# Neural-network predictions (not calculations)

When tetragonal Ga$_{3}$AuSr$_{2}$Ge$_{4}$ (space group P$\bar{4}$m2) is calculated with ML-DFT (r2SCAN), the lowest plasmon excitation energy is 13.4 eV.
When Mg4Ta8As2Pd3 (space group R3m) is calculated with ML-DFT (r2SCAN), the lowest plasmon excitation energy is 18.2 eV.
When tetragonal Ba$_{2}$CaB$_{18}$ (space group P4/mmm) is calculated with ML-DFT (r2SCAN), the lowest plasmon excitation energy is 1.5 eV.
We ran ML-DFT (r2SCAN) on tetragonal Ga$_{4}$ZnPt$_{3}$Y$_{2}$ (space group P$\bar{4}$m2) and found that its lowest plasmon excitation energy is 14.5 eV.
We ran ML-DFT (r2SCAN) on cubic AuRhMgAg (space group F$\bar{4}$3m) and found that its lowest plasmon excitation energy is 12.9 eV.
We ran ML-DFT (r2SCAN) on orthorhombic Au$_{2}$Y$_{3}$Sr$_{8}$ (space group Cmmm) and found that its lowest plasmon excitation energy is 8.0 eV.
We ran ML-DFT (r2SCAN) on GaLiRhSe4 (space group Imma) and found that its lowest plasmon excitation energy is 18.7 eV.
When orthorhombic Ru$_{5}$Zr$_{2}$Ge$_{4}$ (space group Pbam) is calculated with ML-DFT (r2SCAN), the lowest plasmon excitation energy is 21.6 eV.
When rhombohedral Zn$_{3}$La$_{4}$ (space group R$\bar{3}$m) is calculated with ML-DFT (r2SCAN), the lowest plasmon excitation energy is 11.2 eV.
We ran ML-DFT (r2SCAN) on Zr4Ta2Nb3Ag6 (space group P-31c) and found that its lowest plasmon excitation energy is 13.4 eV.
We ran ML-DFT (r2SCAN) on hexagonal ordered Mn$_{2}$Ga$_{0.5}$Al$_{0.5}$C (space group P$\bar{6}$m2) and found that its lowest plasmon excitation energy is 13.2 eV.
We ran ML-DFT (r2SCAN) on tetragonal Cu$_{3}$RhLa$_{2}$As$_{4}$ (space group P$\bar{4}$m2) and found that its lowest plasmon excitation energy is 15.2 eV.